Task: estimate the ML-r2SCANh result for VO2 (No. 88) (remark: without LO-TO splitting).
Answer: top optical phonon 837 cm-1

Q: What does ML-r²SCAN give for Pt5Ni2V10Al2 (No. 72)?
A: The plasma frequency is 1.93 eV.

Q: What does ML-r²SCAN give for Lu3MgTa7N13 (Pm-3m)?
A: The bulk modulus is 277 GPa.

Q: What does ML-r²SCAN give for the (10-1) surface of CaMgAlCl7 (P21)?
A: The ionization energy is 7.93 eV.

Q: What does ML-r²SCAN give for Sc4CAs (No. 15)?
A: The bulk modulus is 80 GPa.

Q: What does ML-r2SCAN+rVV10 give for NpAcCs2Se4 (No. 10) (remark: without LO-TO splitting)?
A: The top optical phonon is 166 cm-1.

Q: What does ML-r2SCAN+rVV10 with HSE06 band edges give for hexagonal Li3As (0001) on hexagonal YCuO2 (11-20)?
A: The valence offset (film less substrate) is 2.00 eV.

Q: What does ML-r2SCAN+U give for W2Ni8Cu2HfO18 (No. 8) (remark: without LO-TO splitting)?
A: The top optical phonon is 810 cm-1.

Q: What does ML-r²SCAN give for the Si (111)–Co2P interface?
A: The interface energy is 0.47 J/m².

Task: estimate the ML-r2SCAN+rVV10 result for the (015) surface of La2Te3 (Immm) (from the bulk band edges).
Answer: ionization energy 5.17 eV

Q: What does ML-r²SCAN give for Cr2Al18Ti17Ge3 (No. 51)?
A: The energy of formation is -0.45 eV/atom.

Q: What does ML-r²SCAN give for Au3Ca2Sb (No. 69)?
A: The bulk modulus is 62 GPa.

Q: What does ML-r²SCAN give for a (112)-oriented surface of Ga2CuSe (No. 63)?
A: The work function is 4.43 eV.

Q: What does ML-r2SCAN+rVV10 with HSE06 band edges give for antisite Ca on the Ag sublattice in AgYCa2Te4 (No. 10) (remark: further charges may be stable)?
A: The transition level above valence band (0/-1) is 1.42 eV.

Task: estimate the ML-r²SCAN result for crystalline Ta3V deposited on amorphous HfSiO4 (remark: a learned potential made the glass; this method failed a lab check).
Answer: effective work function 4.14 eV

Task: estimate the ML-r²SCAN result for a (001)-oriented surface of Sn2Pd8S (No. 123).
Answer: surface energy 0.95 J/m2

Q: What does ML-r2SCAN on a learned potential's paths give for F_i diffusion in CdF2 (No. 136) (ion charge: -1, path: the easiest)?
A: The migration barrier is 0.21 eV.

Q: What does ML-r2SCAN+U and HSE06 give for AgZnFeP2O10 (No. 2)?
A: The static permittivity is 12.0.

Q: What does ML-r2SCAN+rVV10 with HSE06 band edges give for cubic Mo3Ga (100)/hexagonal WS2 (0001) (remark: this method failed a lab check)?
A: The electron barrier is 0.62 eV.

Q: What does ML-HSE give for amorphous As49Al38Y13 oxide (remark: a learned potential made the glass)?
A: The predicted gap with tail states is 4.89 eV.

Task: estimate the ML-r²SCAN result for the (001) surface of Cr2CuAl (P21/m).
Answer: work function 4.43 eV

Q: What does ML-r2SCAN, quasi-harmonic to first order give for Al2Ta3TiC2 (No. 156)?
A: The mean linear thermal expansion at 300 K by r2SCAN is 6.3 10⁻⁶/K.

Task: estimate the ML-r2SCAN+rVV10 result for glassy Zr21.6Zn17.6O60.8 (remark: a learned potential made the glass).
Answer: formation energy -2.93 eV/atom

Task: estimate the ML-r2SCAN+rVV10 result for glassy Al26.8Si5.7Hf5.3O62.2 (remark: a learned potential made the glass).
Answer: formation energy -3.25 eV/atom